Surrogate-model predictions

1. NiAl(110) on a MoO2(−101) substrate: ML-estimated r2SCAN+rVV10 (remark: this method has passed no lab check, and failed one on pairs that react) work of separation W_sep 1.79 J/m2